Machine-learning estimates, not calculations

We ran surrogate r²SCAN+rVV10 on Fm-3m Pd(100) on P63/mmc Mg(0001) and found that its work of separation is 3.9 J/m².
When a Hf₃AlN(010) [Cmcm]/ZrRh₃(110) [Pm-3m] junction is calculated with surrogate r²SCAN+rVV10, the work of separation is 5.4 J/m².
We ran surrogate r²SCAN+rVV10 on an YSi₂(11-20) [P6/mmm]/MgPd(110) [Pm-3m] junction and found that its work of separation is 1.9 J/m².
When a ScAlCO(01-12) [R-3m]/YVO₄(110) [I4₁/amd] junction is calculated with surrogate r²SCAN+rVV10, the work of separation is 0.9 J/m².
When a Cu(111) [Fm-3m]/ScPO₄(100) [I4₁/amd] junction is calculated with surrogate r²SCAN+rVV10 (remark: this method failed a lab check: work of separation), the work of separation is 0.6 J/m².
We ran surrogate r²SCAN+rVV10 on a W(110) [Im-3m]/ZrRh₃(110) [Pm-3m] junction and found that its work of separation is 5.4 J/m².
When a K₃Bi(10-10) [P6₃/mmc]/AgInSe₂(103) [I-42d] junction is calculated with surrogate r²SCAN+rVV10, the work of separation is 0.8 J/m².
We ran surrogate r²SCAN+rVV10 on a MnPd(110) [P4/mmm]/Ta(111) [Im-3m] junction and found that its work of separation is 3.9 J/m².
When a GaPO₄(0001) [P3₁21]/InF₃(0001) [R-3c] junction is calculated with surrogate r²SCAN+rVV10, the work of separation is 2.1 J/m².
When a Co(0001)/La-terminated La₂SiO₅(010) stack is calculated with surrogate r²SCAN+rVV10 (remark: this method failed a lab check: a work of adhesion's change between two substrates), the work of separation is 1.2 J/m².
When Pmmn Cu3Ge(001) on Cmc21 Bi2SiO5(110) is calculated with surrogate r²SCAN+rVV10 (remark: this method failed a lab check: work of separation), the work of separation is 0.9 J/m².
We ran surrogate r²SCAN+rVV10 on a CaAg(010) [Cmcm]/PbCl₂(001) [Pnma] junction (remark: this method failed a lab check: work of separation) and found that its work of separation is 1 J/m².
When a MoSe₂(0001) [P6₃/mmc]/Na₂S₅(110) [Pnma] junction is calculated with surrogate r²SCAN+rVV10, the work of separation is 0.2 J/m².
We ran surrogate r²SCAN+rVV10 on CuAu(101) on Ni2Si(101) (Co2Si structure) (remark: this method has passed no lab check, and failed one on pairs that react) and found that its work of separation is 3 J/m².
We ran surrogate r²SCAN+rVV10 on a TaB₂(10-12) [P6/mmm]/IrGe₄(10-10) [P3₁21] junction and found that its work of separation is 3.2 J/m².
We ran surrogate r²SCAN+rVV10 on a TiSi₂(021) [Cmcm]/Pd₂B(110) [Pnnm] junction and found that its work of separation is 2.5 J/m².